{"compound": "orthorhombic Ca3Sb6Se8S4", "space_group": "Cmcm", "method": "ML-DFT-HSE06", "estimated energy gap [eV]": 1.05}